Learned estimates of DFT results for materials that may not exist

When BaCaO₆Ti₂ (Pmc2₁, #26) is calculated with ML-r²SCAN, the αel is 17.7 Å³ per formula unit.